Neural-network predictions for known or invented materials.

With ML-r²SCAN, we obtain for Mn2FeGeC in Imma an electrical resistivity at 300 K of 55 micro-ohm cm.